Surrogate-model predictions

{"formula": "Si", "case": "interstitial lithium neighboring interstitial vanadium", "xc": "estimated HSE", "binding energy for (Liᵢ–vanadiumᵢ)²⁺ formed from Liᵢ¹⁺ + vanadiumᵢ¹⁺ (positive means attraction) [eV]": -0.05}
{"formula": "o-HfO₂", "sg": "Pca2₁, orthorhombic", "case": "nearest-neighbor C(Hf)–F(O) pair", "xc": "ML-estimated HSE", "remark": "shallow levels aren't counted", "(3−/5−) defect level above the top of the valence band [eV]": 5.27}
{"formula": "beta-Ga₂O₃", "case": "nearest-neighbor Al(Ga)–W(Ga) pair", "xc": "estimated HSE", "remark": "shallow levels aren't counted", "(3+/2+) defect level above the top of the valence band [eV]": 1.79}
{"formula": "m-ZrO₂", "case": "nearest-neighbor Ga(Zr)–Se(O) pair", "xc": "estimated HSE", "remark": "shallow levels aren't counted", "(3+/1+) defect level above the top of the valence band [eV]": 1.28}
{"formula": "zinc-blende GaAs", "sg": "F-43m", "case": "Ba on Ga's site next to interstitial H", "xc": "ML-predicted HSE", "binding energy for (Ba(Ga)–Hᵢ)¹⁺ formed from Ba(Ga)⁰ + Hᵢ¹⁺ (positive means attraction) [eV]": 0.66}
{"formula": "4H-SiC", "case": "nearest-neighbor B(Si)–S(Si) pair", "xc": "ML-estimated HSE", "binding energy for (B(Si)–S(Si))⁰ formed from B(Si)¹⁻ + S(Si)¹⁺ (positive means attraction) [eV]": 0.72}
{"formula": "AlN", "sg": "P63mc", "case": "Si migration by the interstitial mechanism, wurtzite, charge +2", "xc": "ML-estimated HSE", "migration barrier [eV]": 1.39}
{"formula": "molybdenite (MoS₂)", "sg": "P6₃/mmc, hexagonal", "case": "nearest-neighbor Ti(Mo)–W(Mo) pair", "xc": "estimated HSE", "binding energy for (Ti(Mo)–W(Mo))²⁻ formed from Ti(Mo)²⁻ + W(Mo)⁰ (positive means attraction) [eV]": -0.15}